Surrogate-model predictions for materials that may not exist:

We ran ML-r2SCAN+rVV10 on the cubic RbBr(110)/trigonal Ta2C(0001) interface (remark: this method failed a lab check) and found that its ideal work of separation (W_sep) is 0.87 J/m².

We ran ML-r2SCAN+rVV10 on the rhombohedral CaMgC2O6(10-14)/tetragonal Ca4As2O(101) interface (remark: this method failed a lab check) and found that its ideal work of separation (W_sep) is 0.83 J/m².

We ran ML-r2SCAN+rVV10 on the tetragonal ZrO2(100)/tetragonal Hf3Ge2(100) interface (remark: this method failed a lab check) and found that its ideal work of separation (W_sep) is 2.60 J/m².

When Pbcn W2C(101) on P4/mbm Mo3B2(100) is calculated with ML-r2SCAN+rVV10 (remark: this method failed a lab check), the ideal work of separation (W_sep) is 5.89 J/m².

When the bcc Li(110)/cubic ZrO2(111) interface, coincidence cell 2 is calculated with ML-r2SCAN+rVV10 (remark: this method failed a lab check), the ideal work of separation (W_sep) is 1.10 J/m².

We ran ML-r2SCAN+rVV10 on the cubic Fe(110)/cubic GaSb(110) interface (remark: this method failed a lab check) and found that its ideal work of separation (W_sep) is 2.28 J/m².

We ran ML-r2SCAN+rVV10 on the α-Al(110)/C-type Dy2O3(110) interface (remark: this method failed a lab check) and found that its ideal work of separation (W_sep) is 1.57 J/m².

We ran ML-r2SCAN+rVV10 on the bcc Mo(110)/tetragonal Si3Ge(210) [diamond structure (310)] interface (remark: this method failed a lab check) and found that its ideal work of separation (W_sep) is 3.69 J/m².

We ran ML-r2SCAN+rVV10 on the zircon-type NbBO4(110)/spinel ZnCr2O4(100) interface (remark: this method failed a lab check) and found that its ideal work of separation (W_sep) is 2.57 J/m².

We ran ML-r2SCAN+rVV10 on the D03 Fe3Al(110)/cubic LaRh2(111) interface (remark: this method failed a lab check) and found that its ideal work of separation (W_sep) is 2.99 J/m².

We ran ML-r2SCAN+rVV10 on the tetragonal NaMgAs(001)/B2 HoRh(110) interface (remark: this method failed a lab check) and found that its ideal work of separation (W_sep) is 0.96 J/m².

When P63/mmc BaNiO3(10-10) on P-6m2 MoP(10-10), fit 2 is calculated with ML-r2SCAN+rVV10 (remark: this method failed a lab check), the ideal work of separation (W_sep) is 0.61 J/m².

We ran ML-r2SCAN+rVV10 on the tetragonal TiH2(101)/orthorhombic AlInN2(010) [wurtzite (10-10)] interface (remark: this method failed a lab check) and found that its ideal work of separation (W_sep) is 1.95 J/m².

We ran ML-r2SCAN+rVV10 on the hexagonal C(0001)/rhombohedral Al2O3(11-23) interface, coincidence cell 2 (remark: this method failed a lab check) and found that its ideal work of separation (W_sep) is 0.47 J/m².

We ran ML-r2SCAN+rVV10 on the tetragonal BaCu2O2(001)/cubic Si(110) interface (remark: this method failed a lab check) and found that its ideal work of separation (W_sep) is 1.65 J/m².

We ran ML-r2SCAN+rVV10 on the bcc Ra(110)/rhombohedral RbNdO2(0001) interface (remark: this method failed a lab check) and found that its ideal work of separation (W_sep) is 0.12 J/m².

We ran ML-r2SCAN+rVV10 on Fm-3m NiO(100) on F-43m GaSb(110) (remark: this method failed a lab check) and found that its ideal work of separation (W_sep) is 0.61 J/m².

When P42/mnm RuIn3(100) on P63/mmc MoS2(0001) is calculated with ML-r2SCAN+rVV10 (remark: this method failed a lab check), the ideal work of separation (W_sep) is 0.60 J/m².

We ran ML-r2SCAN+rVV10 on the cubic Mg2Ge(110)/tetragonal ThOTe(001) interface (remark: this method failed a lab check) and found that its ideal work of separation (W_sep) is 0.50 J/m².

We ran ML-r2SCAN+rVV10 on the perovskite YScO3(100)/cubic NaBr(100) interface, coincidence cell 2 (remark: this method failed a lab check) and found that its ideal work of separation (W_sep) is 0.50 J/m².

When the trigonal BeF2(10-10)/α-W(111) interface is calculated with ML-r2SCAN+rVV10 (remark: this method failed a lab check), the ideal work of separation (W_sep) is 1.49 J/m².

We ran ML-r2SCAN+rVV10 on the zinc-blende BeTe(110)/NiAs2(100) [Pa-3] interface (remark: this method failed a lab check) and found that its ideal work of separation (W_sep) is 0.67 J/m².

When the orthorhombic Hf3AlN(001)/zinc-blende ZnTe(110) interface is calculated with ML-r2SCAN+rVV10 (remark: this method failed a lab check), the ideal work of separation (W_sep) is 1.59 J/m².

When R-3c InF3(0001) on P63mc ZnO(0001)A is calculated with ML-r2SCAN+rVV10 (remark: this method failed a lab check), the ideal work of separation (W_sep) is 1.85 J/m².